Machine-learning estimates, not calculations

compound & space group & case & method & result \\
\hline
quartz-type GeO2 & - & F on O's site next to interstitial Cr & estimated HSE06 & charge-conserving binding energy for F_O(+1) + Cr_i(0) → F_O–Cr_i(+1) 1.8 eV \\
anatase (TiO2) & - & nearest-neighbor pair of substitutional phosphorus on the titanium sublattice and phosphorus on the oxygen site & ML-estimated HSE06 & binding energy (positive if they attract) (P_O(+3) + P_Ti(+1) → P_O–P_Ti(+4)) 1.29 eV \\
orthorhombic Si2N2O & - & first-neighbour pair formed by the Li-on-Si substitution and one As atom in place of a host Si atom & ML-estimated HSE06 & binding energy for As_Si(+1) + Li_Si(-1) → As_Si–Li_Si(0) 1.46 eV \\
HfZrO4 & Pc & interstitial Cr atom with Re substituting for Zr as its nearest neighbour, an ordered alloy & estimated HSE06 & binding energy with pair and constituents neutral 0.83 eV \\
zircon, ZrSiO4 & - & P_Si-Ti_Si pair & ML-HSE06 & binding energy of the complex formed via P_Si(-1) + Ti_Si(-2) → P_Si–Ti_Si(-3) 0.05 eV \\
monoclinic HfO2 & - & V_Hf-N_i complex & ML-estimated HSE06 & binding energy (positive if they attract) (v_Hf(-4) + N_i(-1) → v_Hf–N_i(-5)) -0.01 eV \\
α-Al2O3 & - & In at a site normally held by Al immediately neighbouring I at a site normally held by O & ML-estimated HSE06 & binding energy (attraction positive) for I_O(+2) + In_Al(0) → I_O–In_Al(+2) 0.43 eV \\
diamond cubic Si & - & magnesium substituting for silicon paired with tin on the silicon site & estimated HSE06 & reaction energy gain for Mg_Si(-2) + Sn_Si(0) → Mg_Si–Sn_Si(-2) -0.03 eV \\
InGaZnO4 & P2/m & W at a site normally held by In with Lu at a site normally held by Ga as its nearest neighbour, an ordered alloy & ML-estimated HSE06 & binding energy of the +3 complex 0.14 eV \\
4H-SiC & - & Nb on the Si site next to P replacing a C atom & surrogate HSE06 & binding energy (positive if they attract) (Fermi level at mid-gap) 0.3 eV \\
wurtzite GaN & - & complex of La substituting for Ga and Li in place of one Ga atom & surrogate HSE06 & binding energy of the complex formed via La_Ga(0) + Li_Ga(0) → La_Ga–Li_Ga(0) 0.93 eV \\
HfSiO4 & I41/amd & extra Ni atom between lattice sites with a vacancy on the Si sublattice as its nearest neighbour & ML-HSE06 & binding energy associated with v_Si(-3) + Ni_i(+1) → v_Si–Ni_i(-2) 4.78 eV \\
cubic Sc2O3 & - & Cl_O-In_Sc complex & estimated HSE06 & Fermi-level-dependent binding energy at mid-gap 0.34 eV \\
zinc-blende InP & - & 1NN complex of Ta substituting for In with the Ga_In substitutional defect & surrogate HSE06 & Fermi-level-dependent binding energy at the valence band's top 0 eV \\
bulk 2H-WS2 & - & single H interstitial adjacent to interstitial Na & estimated HSE06 & neutral-state association energy 1.33 eV \\
zinc-blende GaSb & F-43m & W_Ga substitution next to an extra, interstitial K atom & estimated HSE06 & binding energy (positive if they attract) (W_Ga(0) + K_i(+1) → W_Ga–K_i(+1)) 0.17 eV \\
wurtzite BeO & - & B in place of one Be atom next to B at a Be site & surrogate HSE06 & equilibrium binding energy at mid-gap -0.72 eV \\
A-type La2O3 & - & 1NN complex of the Ni interstitial with the La interstitial & estimated HSE06 & binding energy (attraction positive) for La_i(+3) + Ni_i(0) → La_i–Ni_i(+3) 0.36 eV \\
zinc-blende ZnS & - & interstitial nitrogen beside a fluorine atom occupying a sulfur site & ML-estimated HSE06 & neutral-state association energy 3.35 eV \\
wurtzite ZnO & P63mc & Na_i defect paired with Ga at a site normally held by Zn at nearest-neighbour distance & ML-HSE06 & binding energy with the Fermi level at mid-gap -0.53 eV \\
periclase (MgO) & - & nearest-neighbor pair of Sc at a Mg site and Be substituting for Mg & surrogate HSE06 & binding energy of the +1 complex 0.21 eV \\
romarchite (SnO) & - & Na on Sn's site next to Sb on Sn's site & ML-predicted HSE06 & binding energy of the pair in charge state 0 0.29 eV \\
bulk hexagonal BN & - & single Se atom replacing N with one O atom in place of a host N atom as its nearest neighbour & ML-estimated HSE06 & binding energy of the pair in charge state +2 -0.95 eV \\
α-quartz SiO2 & - & Zr substituting for Si as a nearest neighbour of a single I atom replacing O & ML-HSE06 & defect-pair binding energy for I_O(+2) + Zr_Si(0) + h⁺ → I_O–Zr_Si(+3) 1.91 eV \\
zinc-blende ZnTe & - & nearest-neighbour pair of C at a site normally held by Te and a single Zn vacancy & surrogate HSE06 & binding energy for E_F pinned at the valence band's top 0.64 eV \\
β-Si3N4 & P63/m & Te occupying one N site immediately neighbouring the Si-on-N substitution & ML-estimated HSE06 & stabilization energy of the pair in Si_N(+1) + Te_N(+1) → Si_N–Te_N(+2) -0.02 eV \\
bixbyite In2O3 & - & N_O-Li_i complex & estimated HSE06 & neutral binding energy 1.19 eV \\
zinc-blende ZnSe & F-43m & In on Zn's site next to interstitial Na & ML-predicted HSE06 & binding energy at E_F = the valence band's top -0.36 eV \\
tetragonal SrTiO3 & - & Cd on Sr's site next to La on Sr's site & ML-estimated HSE06 & binding energy (positive if they attract) (Fermi level at mid-gap) -0.1 eV \\
wurtzite AlN & - & complex of a La atom occupying an Al site and Sb at an Al site & surrogate HSE06 & neutral binding energy 0.29 eV \\
bulk 2H-MoS2 & - & Cl interstitial directly beside the C_Mo substitutional defect & ML-HSE06 & fixed-charge binding energy for C_Mo(-1) + Cl_i(0) → C_Mo–Cl_i(-1) 1.91 eV \\
cubic Y2O3 & - & zinc replacing an yttrium atom beside silicon at an yttrium site & surrogate HSE06 & binding energy associated with Si_Y(+1) + Zn_Y(+1) → Si_Y–Zn_Y(+2) 0.99 eV \\